Within ML-r2SCAN+rVV10, the orthorhombic perovskite-type LaInO$_3$ (010)–Bi (0001) interface (remark: this method failed a lab check) is found to have an interfacial cleavage energy of 1.33 J m-2.

amorphous Si$_{0.54}$Sc$_{0.39}$Sr$_{0.07}$O$_{1.735}$ was studied in ML-HSE06 (remark: a learned potential made the glass), where its predicted E$_g$ (with band tails) equals 5.60 eV.

Within ML-r2SCAN+rVV10, a two-layer Ti$_5$P$_2$S$_4$ slab (remark: this method failed a lab check) is found to have a reversible work of separation per unit interface area of 0.396 J m-2.

Within ML-r²SCAN, nickelous sulfate (Pbcn) is found to have a predicted electronic band gap of 2.56 eV.

Within ML-r2SCAN+rVV10, Pt3Sn(111) on Hf-ended SrHfO3(101) (orthorhombic perovskite structure) (remark: this method failed a lab check) is found to have an interfacial cleavage energy of 1.37 J m-2.

TiGa3 on Ga2AsP(001) was studied in ML-r2SCAN with HSE06 band edges (remark: this method failed a lab check), where its Schottky barrier height for electrons equals 1.01 eV.

The (10$\bar{1}$) face of Y$_2$IrGe$_2$ (C2/m) was studied in an ML model of the study of adsorption in HSE06+D4 (starting from r2SCAN's structures), where its energy of adsorption of COOH from the D4-corrected HSE06 hybrid functional equals -2.37 eV.

Within an ML model of an optimally tuned hybrid with spin-orbit coupling, ZnAl$_2$GeN$_4$ (I$\bar{4}$2m) is found to have a predicted electronic band gap of 4.83 eV.

Within ML-r2SCAN+rVV10, C$_9$H$_{12}$N$_2$O$_3$ (P$\bar{1}$) is found to have a valence-band hole effective mass of 8.2 m₀.

Within ML-r²SCAN, the (001) face of MgWGe (P4/nmm) is found to have a work function Φ of 3.22 eV.

a NbRh$_3$/InAlAs$_2$ (110) Schottky contact was studied in ML-r²SCAN, where its specific interface energy γ$_i$ equals 0.65 J m-2.

Pm-3m VRh3(110) on R3m RbIO3(11-20) was studied in ML-r2SCAN+rVV10 with HSE06 band edges (remark: this method failed a lab check), where its Schottky barrier height for electrons equals 1.29 eV.

a HfNi$_2$Ga/Cd$_2$SeTe (110) Schottky contact was studied in ML-r²SCAN, where its specific interface energy γ$_i$ equals 0.43 J m-2.

Within ML-r2SCAN on a learned potential's paths, Ho vacancy hopping in holmium sesquioxide (C2) (ion charge: 3, path: the easiest) is found to have a diffusion energy barrier of 2.60 eV.

the monoclinic tungsten trioxide-type WO$_3$ ($\bar{1}$01)–Pt (001) interface was studied in ML-r2SCAN+rVV10 with HSE06 band edges, where its Schottky barrier height for electrons equals 0.11 eV.

TlRh in contact with a-ZrO$_2$ was studied in ML-r²SCAN (remark: a learned potential made the glass), where its W$_{sep}$ (unrelaxed) equals 0.32 J m-2.

Within ML-r2SCAN+rVV10, the TiTe$_2$/single-layer MoSi$_2$N$_4$ junction is found to have a W$_{ad}$ (unrelaxed) of 0.28 J m-2.

Within ML-r2SCAN with HSE06 band edges, Cr replacing Ge (Cr$_{Ge}$) in Ag$_2$BeGeSe$_4$ (I$\bar{4}$) (under the most favorable growth conditions for the defect) (remark: further charges may be stable) is found to have a defect formation enthalpy with the Fermi energy at midgap of 1.13 eV.

Within ML-r2SCAN+rVV10, amorphous Pb$_{0.75}$Hf$_{0.25}$O$_{1.25}$ (remark: a learned potential made the glass) is found to have a formation energy E$_f$ of -2.03 eV/atom.

Within ML-r²SCAN, CaY2Cu15 (P6/mmm) is found to have a predicted electronic band gap of 0.00 eV.

SrUTl$_2$F$_{12}$ (Fm$\bar{3}$m) was studied in ML-r2SCAN+U+rVV10, where its formation energy from the elements equals -3.10 eV/atom.

Li$_3$Ra$_2$NbN$_4$ (C2/c) was studied in ML-r2SCANh, where its ε$_∞$ equals 5.28.

K$_2$MgH$_4$ (I4/mmm) (T = 300 K) was studied in ML-r²SCAN, where its isotopically pure κ$_{ph}$ equals 8.6 W/mK.

Within ML-r2SCAN+rVV10, amorphous Fe68Na32 oxide (remark: a learned potential made the glass) is found to have an elastic modulus of 70 GPa.